# ML estimates

ML-r2SCAN run on monoclinic Ge1 Na1 O5 Ta1 in No. 14 (remark: without LO-TO splitting) finished: highest zone-center phonon frequency = 977 cm-1
ML-r2SCAN run on trigonal Al2 C2 Sr1 in No. 164 (remark: without LO-TO splitting) finished: highest zone-center phonon frequency = 611 cm-1